Rough figures, taken from calculations and perturbed at random

When a complex of Ga replacing Hf and W replacing Hf (GaHf–WHf) in monoclinic hafnium zirconate (Pc, no. 7) (an ordered alloy) is calculated with approximate HSE (remark: some electrons of Ga_Hf–W_Hf(-7) may be the host's own; Ga_Hf–W_Hf(-7) may not be converged; the host may rearrange around Ga_Hf–W_Hf(-7); some electrons of Ga_Hf(-3) may be the host's own; the host may rearrange around Ga_Hf(-3); some electrons of W_Hf(-4) may be the host's own; a level of Ga_Hf–W_Hf may be missing), the Eb (positive if bound) for (Ga_Hf-W_Hf) (q = -7) from Ga_Hf (q = -3) + W_Hf (q = -4) is -0.39 eV.
When a complex of Ga replacing Si and P replacing Si (GaSi–PSi) in alpha-quartz silicon dioxide (P3221, no. 154) is calculated with approximate HSE (remark: the host may rearrange around Ga_Si–P_Si(-2)), the (0/2−) transition level above the valence band is 6.69 eV.